Estimates, from a fitted model

For each compound: ML-estimated band gap [eV]; ML-estimated thermal conductivity λ [W/(m K)]; ML-estimated Debye temperature [K]
Zn3As1.14P0.86: 0.99 2.6 294
Ca3Ru0.8Os1.2O7: 0.41 3.1 415
Al3GaSb4: 1.33 16 289
Li1.13ZnCu0.87SnS4: 1.93 2.7 316
Ba2Zn0.16Cd0.04B2Se5.2: 2.63 0.8 182
K4Ti3Se14: 1.46 0.9 178
CuGe0.9Al0.1Se2: 1.38 2.2 242
CsInSi2Se6: 2.39 0.65 171
NbAgHgS4: 1.60 0.64 191
Cu3KSr2O6: 1.05 3.4 382
S0.15Ge0.85SnTe3: 0.30 0.54 162
Mg2Sn0.92Ge0.08: 0.35 4.4 352
IrSb0.3As0.7Se4: 1.12 2.4 199
Sr2Zn0.46Ni0.54SO6: 4.47 1.8 396
TiBrP: 0.71 4.5 254
Na2Ga2SiSe6: 2.90 1.0 197
Ba2AsSbS5: 1.95 0.71 216
Zn2SbMoO7 (P21): 3.88 1.8 320
VTeAg: 0.72 1.2 170
LiSb3F10: 5.20 0.9 235
Cu2TiO3F2: 2.53 2.7 438
Rb2HfBr6 (Fm-3m): 3.98 0.59 130
CsTi1.8Sc0.2F7: 4.18 1.2 306
Pt0.97S1.8Te0.2: 0.90 12 244